Machine-learning estimates, not calculations

According to ML-r2SCAN+rVV10, the silver(001)/sodium chloride (110) (rock salt structure) interface (remark: this method failed a lab check: a work of adhesion's change between two substrates) has a W<sub>sep</sub> of 0.5 J m-2. At the ML-r2SCAN+rVV10 level, the copper(111)/dimolybdenum carbide (010) interface shows a W<sub>sep</sub> of 3.78 J m-2. According to ML-r2SCAN+rVV10, Cmcm Pd3S(001) on Fm-3m LiBr(100) (remark: this method failed a lab check: work of separation) has a W<sub>sep</sub> of 0.72 J m-2. According to ML-r2SCAN+rVV10, Pm-3m AuZn(100) on Fm-3m Co2FeAl(100) has a W<sub>sep</sub> of 3.81 J m-2.